formula	space group	method	B_0 [GPa]
NbAlMo2O9F2	P312	ML-r2SCAN	61
La₃NTe	Cm, No. 8	ML-r2SCAN+rVV10	58
CaCuGa	Pnma, No. 62	ML-r2SCAN	61
CuAlSiTe₄	Pc, No. 7	ML-r2SCAN+rVV10	38
C14H10N2O4SiTe4	P-1	ML-r2SCAN+rVV10	14
BaCaAuS₃	Cmcm, No. 63	ML-r2SCAN+rVV10	49
In₄Ag₈Bi₃BS₁₆	I4̄, No. 82	ML-r2SCAN	50
Tl₂GeO₃	Cmc2₁, No. 36	ML-r2SCAN	22